At the ML-r2SCAN level, Sr3Ca3Ge2O10 [F222] shows a hole mass of 3.9 m_e. At the ML-r2SCAN level, C2H2AgN7O4 [P-1] shows a hole mass of 9.2 m_e. According to ML-r2SCAN, F6GePb2 [P-1] has a hole mass of 2.84 m_e. At the ML-r2SCAN+rVV10 level, AlCrO4F [R3m] shows a hole mass of 3.11 m_e. According to ML-r2SCAN+rVV10, Cl24Cs2Mo3TcW6 [Pmc21] has a hole mass of 11.0 m_e. At the ML-r2SCAN+U level, AlCa3Fe4O15 [P-4] shows a hole mass of 9.4 m_e. According to ML-r2SCAN, B18C2Mg3 [R-3m] has a hole mass of 0.58 m_e. According to ML-r2SCAN, h-MnO3Tb has a hole mass of 6.6 m_e. According to ML-r2SCAN+U, Mo4O4(PO4)5 [Cc] has a hole mass of 11.2 m_e. According to ML-r2SCAN, AlGa3Li3Mo6N16Y3 [Cm] has a hole mass of 0.87 m_e. At the ML-HSE06 with spin-orbit coupling where it matters, averaged at 300 K, over all directions level, As6S5SeSn12Tl6 [I-42d] shows a mean hole mass in HSE06 of 0.42 mₑ. At the ML-r2SCAN level, As3LuO12Pr2 [Pnnm] shows a hole mass of 6.2 m_e. According to ML-r2SCAN, Al5As7InLiSi [R-3c] has a hole mass of 0.73 m_e. At the ML-r2SCAN, averaged at 300 K, over all directions level, S2SnSr [P-3] shows a mean hole mass of 0.60 mₑ. According to ML-r2SCAN, ClCs3F12MgNaRh [P-31c] has a hole mass of 44 m_e. At the ML-r2SCAN+rVV10 level, Ra3S2Sb10Sr10 [P3] shows a hole mass of 0.91 m_e.